A fitted model's guesses for materials that may not exist.

Task: estimate the ML-r2SCAN result for cubic Nb4Sc4Ba7RbO24 (P-43m, #215).
Answer: shear elastic modulus 95 GPa

Q: What does ML-r2SCAN give for ZrAl3Zn3Co3Ir2 (I4mm)?
A: The shear elastic modulus is 90 GPa.

Q: What does ML-r2SCAN give for orthorhombic Ca-Pd-Al compound CaPdAl2 (Pnma, #62)?
A: The shear elastic modulus is 40 GPa.

Task: estimate the ML-r2SCAN+rVV10 result for rhombohedral LaAmBr4 (lanthanum americium bromide) (R3, #146).
Answer: shear elastic modulus 10 GPa

Q: What does ML-r2SCAN give for triclinic Ti3Nb3B4 (titanium niobium boride) (P1, #1)?
A: The shear elastic modulus is 150 GPa.

Q: What does ML-PBEsol give for orthorhombic LiNbNi2P2 (lithium niobium nickel phosphide) (Pmma, #51)?
A: The shear elastic modulus is 88 GPa.

Task: estimate the ML-r2SCAN result for orthorhombic BaY2CuS5 (barium yttrium copper sulfide) (Pnma, #62).
Answer: shear elastic modulus 32 GPa

Task: estimate the ML-r2SCAN result for triclinic KSr4GdLuLaIn6O18 (P1, #1).
Answer: shear elastic modulus 60 GPa